Calculated results with some random noise added

baddeleyite-type HfO2, magnesium substitutional on hafnium complexed with a scandium substitutional on hafnium; approximate DFT-HSE06; pairing energy for Mg_Hf× + Sc_Hf′ → (Mg_Hf-Sc_Hf)′ (> 0 is attractive) 0.15 eV